Estimated by a model fitted to DFT

When hexagonal Ti<sub>2</sub>AlC(0001) on a fcc Cu(110) substrate is calculated with ML-r2SCAN+rVV10, the work of separation is 4.1 J/m².

When Fm-3m NiSi2(111) on Fdd2 Ag2O3(010) is calculated with ML-r2SCAN+rVV10 (remark: this method failed a lab check: work of separation), the work of separation is 6.5 J/m².

When L12 ScRh<sub>3</sub>(110) on a hexagonal AlN(11-20) substrate is calculated with ML-r2SCAN+rVV10 (remark: this method failed a lab check: work of separation), the work of separation is 2.3 J/m².

When hexagonal MnBi(10-10) on a bcc Ra(110) substrate is calculated with ML-r2SCAN+rVV10, the work of separation is 1.2 J/m².

When fluorite-type NiSi<sub>2</sub>(111) on a hexagonal BN(0001) substrate is calculated with ML-r2SCAN+rVV10 (remark: this method failed a lab check: work of separation), the work of separation is 0.3 J/m².

We ran ML-r2SCAN+rVV10 on orthorhombic TiSi(210) on an orthorhombic FeP<sub>2</sub>(010) substrate (remark: this method failed a lab check: work of separation) and found that its work of separation is 2.5 J/m².

We ran ML-r2SCAN+rVV10 on hexagonal Pr(0001) on a tetragonal Nb<sub>5</sub>Te<sub>4</sub>(110) substrate and found that its work of separation is 1.6 J/m².

When orthorhombic W<sub>2</sub>C(010) on a bcc Li(100) substrate is calculated with ML-r2SCAN+rVV10, the work of separation is 3 J/m².

When Al(111) on Si3N4(10−10) (α-silicon nitride structure) is calculated with ML-r2SCAN+rVV10 (remark: this method failed its lab check), the work of separation is 2.6 J/m².

We ran ML-r2SCAN+rVV10 on cubic Sc<sub>3</sub>InN(110) on a tetragonal Nb<sub>5</sub>Te<sub>4</sub>(110) substrate and found that its work of separation is 1.4 J/m².

When Fe(110)/CrB-type VB(101) is calculated with ML-r2SCAN+rVV10 (remark: this method has passed no lab check, and failed one on pairs that react), the work of separation is 4.9 J/m².

When orthorhombic Ru<sub>5</sub>Si<sub>3</sub>(110) on a hexagonal LaSeF(0001) substrate is calculated with ML-r2SCAN+rVV10 (remark: this method failed a lab check: work of separation), the work of separation is 1 J/m².

We ran ML-r2SCAN+rVV10 on cubic LiZn(110) on a rhombohedral SrCN<sub>2</sub>(11-20) substrate (remark: this method failed a lab check: work of separation) and found that its work of separation is 1.1 J/m².

We ran ML-r2SCAN+rVV10 on trigonal CaMg<sub>2</sub>N<sub>2</sub>(0001) on a rhombohedral KLuS<sub>2</sub>(10-11) substrate and found that its work of separation is 0.4 J/m².

We ran ML-r2SCAN+rVV10 on Pu2C3-type Y<sub>2</sub>C<sub>3</sub>(110) on a cubic Ir(111) substrate and found that its work of separation is 3.5 J/m².

When Al(001)/anti-anatase-type Mo<sub>2</sub>N(101) is calculated with ML-r2SCAN+rVV10 (remark: this method has passed no lab check, and failed one on pairs that react), the work of separation is 3.2 J/m².

When Pm-3m ScPt3(110) on Pm-3m KZnF3(100) is calculated with ML-r2SCAN+rVV10 (remark: this method failed a lab check: work of separation), the work of separation is 1.7 J/m².

When hexagonal Ti<sub>2</sub>GaC(0001) on a cubic NbC(100) substrate is calculated with ML-r2SCAN+rVV10, the work of separation is 4 J/m².

When bcc Cr(110) on a fcc Au(100) substrate is calculated with ML-r2SCAN+rVV10, the work of separation is 3.9 J/m².

When fcc Pt(100) on an orthorhombic Li<sub>2</sub>PdO<sub>2</sub>(011) substrate is calculated with ML-r2SCAN+rVV10 (remark: this method failed a lab check: work of separation), the work of separation is 1.2 J/m².

We ran ML-r2SCAN+rVV10 on P42/mnm V8N(110) on Cmcm ZrGe2(010) and found that its work of separation is 4.2 J/m².

When L21 Co<sub>2</sub>FeAl(110) on a tetragonal Sr<sub>3</sub>Ti<sub>2</sub>O<sub>7</sub>(001) substrate is calculated with ML-r2SCAN+rVV10 (remark: this method failed a lab check: work of separation), the work of separation is 0.8 J/m².

We ran ML-r2SCAN+rVV10 on Fm-3m Mg2Ge(110) on P-4m2 InGaSb2(100) [zincblende (110)] and found that its work of separation is 1.4 J/m².

We ran ML-r2SCAN+rVV10 on B2 VTc(100) on a tetragonal Ba<sub>2</sub>HfS<sub>4</sub>(001) substrate (remark: this method failed a lab check: work of separation) and found that its work of separation is 1.7 J/m².

We ran ML-r2SCAN+rVV10 on hexagonal TaB<sub>2</sub>(10-12) on a cubic CoSi(100) substrate and found that its work of separation is 3.7 J/m².

We ran ML-r2SCAN+rVV10 on cubic MgPd(100) on a fcc Cu(111) substrate and found that its work of separation is 3.1 J/m².

We ran ML-r2SCAN+rVV10 on Pm-3m SrHg(100) on I4/mmm In(110) and found that its work of separation is 1.4 J/m².

We ran ML-r2SCAN+rVV10 on Al3Sc(111) on B-ended ReB2(0001) (rhenium diboride structure) (remark: this method has passed no lab check, and failed one on pairs that react) and found that its work of separation is 2.5 J/m².

When hexagonal MgB<sub>2</sub>(0001) on a rhombohedral Ti<sub>8</sub>C<sub>5</sub>(01-15) substrate is calculated with ML-r2SCAN+rVV10, the work of separation is 5.1 J/m².

When cubic Ge(110) on a cubic CsPbF<sub>3</sub>(110) substrate is calculated with ML-r2SCAN+rVV10, the work of separation is 0.7 J/m².

We ran ML-r2SCAN+rVV10 on cubic Mo<sub>3</sub>Ga(110) on an orthorhombic Nb<sub>2</sub>C(100) substrate and found that its work of separation is 5 J/m².

We ran ML-r2SCAN+rVV10 on cubic AlAs(111)A on a rhombohedral Sb<sub>2</sub>TeSe<sub>2</sub>(0001) substrate and found that its work of separation is 0.5 J/m².